ML-DFT (r2SCAN) gives SrCa3As2 in Immm a bulk modulus under hydrostatic loading of 37 GPa.